# ML estimates (not first-principles results)

RbTbSiS4 [P212121] by ML-r²SCAN+rVV10 (remark: without LO-TO splitting) => ω_max(Γ) 574 cm^-1
Al2AsSb [#160] by ML-r²SCAN (remark: without LO-TO splitting) => ω_max(Γ) 366 cm^-1